| Formula | Symmetry | Functional | Plasma frequency [eV] |
|---|---|---|---|
| In₄Ga₃Pt₂ | Immm | ML-r2SCAN | 5.75 |
| Hf3Ni4Si4 | Immm | ML-r2SCAN | 1.91 |
| Hf4Bi2As | I4/mcm | ML-r2SCAN | 2.41 |
| Zr₂Pt₃Ga₅ | Ibam | ML-r2SCAN | 2.80 |
| ThCoGe | P6̄2m | ML-r2SCAN | 2.14 |
| LaAgAl2 | R-3m | ML-r2SCAN | 3.31 |
| YNb2Fe5B2 | Cmmm | ML-r2SCAN | 2.11 |
| SrPd₃Ag₉ | C2/m | ML-r2SCAN | 5.16 |